According to ML-DFT-r2SCAN, trigonal MnSi₂ [P3̄m1] has a ħω_p of 3.05 eV.
At the ML-DFT-r2SCAN level, monoclinic MgPdFeGa₂ [P2₁/m] shows a ħω_p of 2.80 eV.
At the ML-DFT-r2SCAN level, tetragonal Mg₆RuGa₂ [I4/m] shows a ħω_p of 4.03 eV.
According to ML-r2SCAN, from the Fermi surface, orthorhombic TiNb₃Zn₁₆Mo₄ [Pmmm] has an average Drude plasma frequency of 2.74 eV.
At the ML-DFT-r2SCAN level, cubic BiLaZnP [F4̄3m] shows a ħω_p of 5.16 eV.
According to ML-DFT-r2SCAN, RhInAl [F-43m] has a ħω_p of 7.40 eV.
According to ML-r2SCAN+rVV10, Y5Se6 [C2/m] has a ħω_p of 4.12 eV.
According to ML-DFT-r2SCAN, CaInAl2 [P21/m] has a ħω_p of 4.09 eV.
According to ML-DFT-r2SCAN, orthorhombic Ba₄Pt₃Ag [Pmm2] has a ħω_p of 3.02 eV.
According to ML-DFT-r2SCAN, orthorhombic Mg₅Y₆Si [Immm] has a ħω_p of 2.27 eV.
At the ML-DFT-r2SCAN level, Nd8Ga9Co12Si27 [Cmcm] shows a ħω_p of 1.94 eV.
At the ML-DFT-r2SCAN level, Mo2FeNi [P4/mmm] shows a ħω_p of 5.68 eV.
At the ML-DFT-r2SCAN level, MgNb4NiGe4 [R3m] shows a Drude plasma frequency calculated with r2SCAN of 1.64 eV.
According to ML-DFT-r2SCAN, tetragonal VFe₅Zn₄ [P4/mmm] has a ħω_p of 3.73 eV.
According to ML-DFT-r2SCAN, tetragonal ZnGaAl₅ [P4/mmm] has a ħω_p of 9.77 eV.
At the ML-DFT-r2SCAN level, Sc4Au3Al [P4/mmm] shows a ħω_p of 4.32 eV.